Formula, Symmetry, Case, Theory, Remark, Result
Zn4Ge3Te10, "I-42d, no. 122", -, ML-r2SCAN+rVV10, -, formation energy from the elements -0.25 eV/atom
MgCoS2, P-4m2, -, ML-DFT-r2SCAN, -, conduction-band effective mass 3.1 m_e
CuPd(110) on Na2O(110) (antifluorite structure), -, -, ML-r2SCAN+rVV10, this method failed a lab check, separation work 1.23 J/m^2
a-HfO2 on top of indium arsenide, -, -, ML-r2SCAN with hybrid band edges, a learned potential made the glass; this method failed a lab check, CBO (HfO2 minus InAs) 3.40 eV
Pm-3m ScF3(100) on P-6m2 WC(10-10), -, -, ML-r2SCAN+rVV10, this method failed a lab check, ideal work of separation (W_sep) 0.57 J/m^2
amorphous La53Mg34Sb13 oxide, -, -, ML-DFT-r2SCAN, a learned potential made the glass, ΔEf -3.07 eV/atom
Cd2CaMoO6, "P2_1/c, no. 14", Re_Mo center, ML-r2SCAN with HSE06 band edges, further charges may be stable, (1+/0) CTL above the VBM 2.76 eV
Ir(001) on ZrSi(210) (FeB structure), -, -, ML-r2SCAN+rVV10, this method failed a lab check, separation work 5.06 J/m^2
LiAl4Zn4Ag2, "Cc, no. 9", -, ML-DFT-r2SCAN, -, formation energy from the elements -0.04 eV/atom
Ta2Si on diamond(111), -, -, ML-r2SCAN with HSE06 band edges, this method failed a lab check, electron barrier height 4.16 eV
amorphous Si76Al13Y11 oxide, -, -, ML-r2SCAN+rVV10, a learned potential made the glass, Young modulus 73 GPa
HfSn3O8, I-42m, "O migration by the vacancy mechanism, charge: -2, path: the easiest", ML-HSE06 on a learned potential's paths, -, activation energy for migration 0.60 eV